# Surrogate-model predictions for known or invented materials (not calculations)

## CaTa2O6 (calcium metatantalate) [Pbcn, orthorhombic], neutral missing Ca atom, μ_Ca at the Ca-rich limit
ML-r2SCAN results
energy of formation: 11.63 eV

## In3AlP4 [P-43m]
ML-r2SCAN and r2SCAN+rVV10 results
low-frequency dielectric constant: 11.6

## amorphous Ti0.7Ga0.3O1.85 on Ge
ML-r2SCAN with hybrid band edges results
remark: a learned potential made the glass; this method failed a lab check
CBO (Ti0.7Ga0.3O1.85 relative to Ge): 1.28 eV

## amorphous magnesium silicon oxide (Si/(Mg+Si) = 0.42)
ML-r2SCAN results
remark: a learned potential made the glass
static dielectric constant: 7.6

## RhZn3As3 [P2_1, monoclinic]
ML-r2SCAN results
ρ(300 K): 95 μΩ-cm

## amorphous Al52Sb48 oxynitride with 27% N
an ML model of a learned potential results
density ρ: 4.36 g/cc

## K2CuSb [Fm-3m, cubic], Te replacing Sb
ML-r2SCAN+rVV10 with HSE06 band edges results
remark: further charges may be stable
(0/+) level relative to the valence band maximum: 1.57 eV

## BaF2 [Fm-3m], interstitial H
ML-HSE06 results
remark: further charges may be stable
(0/+) level relative to the valence band maximum: 5.75 eV

## In0.4375Al0.5Ga0.0625As/Si1−xGex (x = 0.96875) heterojunction on a (001) GaP substrate
ML-HSE06 + spin-orbit coupling results
remark: this method failed a lab check
electron barrier from In0.4375Al0.5Ga0.0625As into Si0.03125Ge0.96875: 0.12 eV

## KGe3As3 [Pnma], temperature: 300
ML-r2SCAN results
Tr(κL)/3 of the isotopically pure material at 300 K (BTE, r2SCAN functional): 2.35 W/(m K)

## hexagonal CdSe(0001)A covered by Ti3InN(100), lattice match 2
ML-r2SCAN+rVV10 with HSE06 band edges results
remark: this method failed a lab check
n-type SBH: -0.18 eV

## ScNiBi [F-43m, cubic], S replacing Bi
ML-r2SCAN with HSE06 band edges results
remark: further charges may be stable
(0/+) level relative to the valence band maximum: 0.21 eV